Machine-learning estimates, not calculations

In(101) on B-ended ScB2(11−21) (aluminium diboride structure)
functional: ML-estimated r²SCAN+rVV10
remark: this method has passed no lab check, and failed one on pairs that react
work of separation: 1.89 J/m²

P6_3/mcm Zr5Al3C (0001) with a P6/mmm YbSi2 (11-20) overlayer
functional: ML-estimated r²SCAN+rVV10
work of separation: 2.85 J/m²

Pnma SrRuO3 (010) with a Pnma CoB (210) overlayer
functional: ML-estimated r²SCAN+rVV10
work of separation: 2.74 J/m²

Fd-3m LaRu2(110) on Pm-3m VTc(100)
functional: ML-estimated r²SCAN+rVV10
work of separation: 5.11 J/m²

Pnma NdRhO3 (100) with a R-3 CaSnO3 (10-14) overlayer
functional: ML-estimated r²SCAN+rVV10
work of separation: 2.34 J/m²

I41md TaAs(103) on Fm-3m LiH(100)
functional: ML-estimated r²SCAN+rVV10
remark: this method failed a lab check: work of separation
work of separation: 0.68 J/m²

Cmc2_1 K2Se3 (110) with an I-42d ZnCN2 (110) overlayer
functional: ML-estimated r²SCAN+rVV10
work of separation: 0.44 J/m²

Cmcm TaB (010) with a P6_3/mcm Zr5Ge3 (10-10) overlayer
functional: ML-estimated r²SCAN+rVV10
work of separation: 4.65 J/m²

I4/mcm Ba3TiS5 (001) with a P-4m2 Si3Ge (210) [diamond structure (310)] overlayer
functional: ML-estimated r²SCAN+rVV10
work of separation: 1.12 J/m²

Imm2 Cu2SnTe3(121) on Pm-3m Pd3Sn(111)
functional: ML-estimated r²SCAN+rVV10
work of separation: 1.49 J/m²

Fd-3m LiGa(111) on Pm-3m HfRu(110)
functional: ML-estimated r²SCAN+rVV10
work of separation: 2.2 J/m²

Fd-3m Si (111) with a F-43m GaAs (111)A overlayer
functional: ML-estimated r²SCAN+rVV10
work of separation: 1.91 J/m²

Pbca HfO2 (010) with an I-42m Zr3GeO8 (001) overlayer
functional: ML-estimated r²SCAN+rVV10
work of separation: 3.49 J/m²

Im-3m Nb (100) with a P6_3/mmc TiSe (10-10) overlayer
functional: ML-estimated r²SCAN+rVV10
work of separation: 2.78 J/m²

R-3m NaN3 (11-20) with a P6_3/mmc Co (0001) overlayer
functional: ML-estimated r²SCAN+rVV10
remark: this method failed a lab check: work of separation
work of separation: 0.53 J/m²

R-3m GeSb2Te4(0001) on P6/mmm Li3N(10-10)
functional: ML-estimated r²SCAN+rVV10
work of separation: 0.62 J/m²